Estimates for ideal, clean interfaces

Compound & Method & Remark & Work of separation [J/m²] \\
\hline
fcc Cu(100) deposited on orthorhombic CaTiO$_{3}$(010) & ML-predicted r²SCAN+rVV10 & this method failed a lab check: work of separation & 1.19 \\